compound; symmetry; system; theory; remark; result
GaPdSc; P-62m; -; ML-DFT-r2SCAN; -; Pugh's ductility index (B/G) 3.1
MnNbTe2Ti; P4/nmm; -; ML-DFT-r2SCAN; -; E_coh 4.3 eV per atom
BaNi4; I4/mmm; -; ML-DFT-r2SCAN; -; phonon free energy at 100 K 24 meV per atom
F2HK; I4/mcm; Sc_i center, at the chemical potential limit most favorable to the defect; ML-r²SCAN with HSE06 band edges; further charges may be stable; ΔEf(q = +2) with the Fermi energy at the VBM -5.3 eV
B14Mg4Mn2Nb2Zr; P4/mbm; -; ML-DFT-r2SCAN; -; 400–700 nm absorption cross section per volume of a sphere in water in the small-particle limit 14 μm²/μm³
Au4Ga2Zr3; P63/mmc; -; ML-DFT-r2SCAN; -; single-crystal elastic constant C33 196 GPa
K3NaAl3GaO8; P-1; -; ML-HSE06, on the structure from r²SCAN+U, of the electrons alone, at long wavelengths; -; optical birefringence 0.01
Co2In2La2N; C2/m; -; ML-DFT-r2SCAN; -; largest sphere-integrated spin magnetisation 1.3 μ_B
PTe3; C2; -; ML-r²SCAN+rVV10 and r²SCAN; -; frequency of the highest polar LO mode 338 cm^-1
CaLaY14; P3m1; -; ML-DFT-r2SCAN; -; P-wave velocity VP 3.9 km/s
Ca3O14Ru4Sr3; Cmmm; -; ML-DFT-r2SCAN; -; ωp,max 2.9 eV
MgBi2O3(TeO3); R3; -; ML-r²SCAN shifted to the HSE06 gap + spin-orbit coupling; -; direct optical absorption onset E_onset at 10 μm⁻¹ 3.5 eV